# Neural-network predictions for possibly hypothetical materials (not calculations)

Calculations on Cd on the Li site in CdLi<sub>6</sub>Cl<sub>8</sub> [Fm-3m, no. 225] with ML-DFT-HSE06 (remark: further charges may be stable) yield a transition level above valence band (0/-1) of 4.85 eV.
With ML-DFT-r2SCAN, we obtain for ZnAg<sub>2</sub>Rb<sub>2</sub> [Immm, no. 71] a formation energy of 0.03 eV/atom.
With ML-DFT-r2SCAN, we obtain for crystalline Nb3Y on amorphous Al2O3 with 2 O/nm² between them (remark: a learned potential made the glass; this method failed a lab check) an effective work function of 3.54 eV.
Calculations on the fluorite CaF<sub>2</sub>(111)/tetragonal LaOF(101) interface with ML-r2SCAN+rVV10 (remark: this method failed a lab check) yield a work of separation of 1.18 J/m².